Rough figures, taken from calculations and perturbed at random.

In approximate DFT (r2SCAN), the highest solute-jump saddle-point energy E_sp associated with migration of the As_Si–Vac_Si pair in fluorite-type NiSi2 is about 1.9 eV.
Approximate DFT (r2SCAN) highest solute-jump saddle-point energy E_sp for Mn migration by the vacancy mechanism in Au (Fm-3m, fcc, on Au's site, paired with a vacancy of Au): 0.73 eV.
Within approximate DFT (r2SCAN), the highest solute-jump saddle-point energy E_sp for migration of the Ga_Zn–Vac_Zn pair in zincblende ZnSe (charge state -1) comes to about 1.9 eV.
If you need the highest solute-jump saddle-point energy E_sp for migration of the In_Hf–Vac_Hf pair in monoclinic HfO2 (charge state -5) (remark: The guest and the vacancy have formal charges of one sign, so they may repel, and be kept together only by the definition), approximate DFT (r2SCAN) gives about 1.28 eV.
Estimated highest solute-jump saddle-point energy E_sp for migration of the Si_Au–Vac_Au pair in fcc Au (approximate DFT (r2SCAN)): 0.69 eV.
The approximate hybrid DFT (HSE06) highest solute-jump saddle-point energy E_sp for Cu migration by the vacancy mechanism in ZnTe (F-43m, zinc-blende, on Zn's site, paired with a vacancy of Zn, charge -2, unpaired electrons: 1) (remark: At the lowest form or the saddle a carrier is only weakly bound, and spreads over much of the supercell) is about 1.42 eV.
If you need the highest solute-jump saddle-point energy E_sp for migration of the In_Hf–Vac_Hf pair in monoclinic HfO2 (charge state -5) (remark: The guest and the vacancy have formal charges of one sign, so they may repel, and be kept together only by the definition), approximate DFT (r2SCAN) gives 1.1 eV.
Q: What is the approximate DFT (r2SCAN) highest solute-jump saddle-point energy E_sp for Mn migration by the vacancy mechanism in Au (Fm-3m, fcc, on Au's site, paired with a vacancy of Au)? A: 0.5 eV.
The approximate hybrid DFT (HSE06) value of the highest solute-jump saddle-point energy E_sp for migration of the Al_Si–Vac_Si pair in 4H-SiC (charge state -1, unpaired electrons: 2) is about 4.2 eV.
Result for migration of the C_O–Vac_O pair in monoclinic HfO2 (charge state 0), approximate DFT (r2SCAN) level, highest solute-jump saddle-point energy E_sp: 2.64 eV.
Modelling Cl migration by the vacancy mechanism in WSe2 (P63/mmc, bulk 2H, on Se's site, paired with a vacancy of Se, charge +1) with approximate DFT (r2SCAN), one finds that the highest solute-jump saddle-point energy E_sp is 2.1 eV.
[approximate DFT (r2SCAN)] The highest solute-jump saddle-point energy E_sp for migration of the Ta_Zr–Vac_Zr pair in monoclinic ZrO2 (charge state -3) is 2.4 eV.
Going by approximate DFT (r2SCAN), the highest solute-jump saddle-point energy E_sp for migration of the Zn_Zr–Vac_Zr pair in rocksalt ZrN (remark: The lowest form has the vacancy as far from the guest as the definition allows, so they may repel, and be kept together only by the definition) should be about 0.52 eV.
Applied to migration of the C_Si–Vac_Si pair in diamond-cubic Si (charge state -1, unpaired electrons: 1), approximate hybrid DFT (HSE06) gives the highest solute-jump saddle-point energy E_sp as 3.14 eV.
